Neural-network predictions for possibly hypothetical materials (not simulated directly).

When the β-Al₀.₂₅In₀.₅Ga₁.₂₅O₃–β-(Al₀.₆₂₅Ga₀.₃₇₅)₂O₃ heterointerface, strained to β-Al₀.₇₅Ga₁.₂₅O₃ (2̄01) is calculated with an ML model of a dielectric-dependent hybrid + spin-orbit coupling (remark: this method failed a lab check), the E_v(first layer) - E_v(second layer) is 0.74 eV.

We ran an ML model of a dielectric-dependent hybrid + spin-orbit coupling on the β-(In₀.₁₂₅Ga₀.₈₇₅)₂O₃–β-(Al₀.₇₅In₀.₂₅)₂O₃ heterointerface, strained to β-Al₀.₂₅In₀.₂₅Ga₁.₅O₃ (010) (remark: this method failed a lab check) and found that its E_v(first layer) - E_v(second layer) is 0.20 eV.